Estimates, from a fitted model

Columns: ML-estimated thermal conductivity k [W/m·K]; ML-estimated fusion temperature [K]; ML-estimated highest phonon frequency [cm⁻¹]; ML-estimated bulk modulus [GPa]; ML-estimated ΔH_f [eV/atom]
EuBr₃ is 1.14 879 183 23.8 -2.03
Y₀.₉₇Sc₀.₀₃VO₄ (I4₁/amd) is 9.3 2070 895 133 -3.20
Ca₄.₉₃Nd₀.₀₇P₃O₁₂F is 2.04 1937 1124 96 -3.36
GdCd₃As₃ is 2.06 1248 206 57 -0.57
Ca₂OSi₂ is 6.2 1593 567 70 -1.45
LiY0.9Lu0.1F4 is 4.90 1102 478 82 -4.06
Al0.82In0.18P is 16.8 1967 456 83 -0.70
BiCaRu2 is 18.0 1545 264 113 -0.14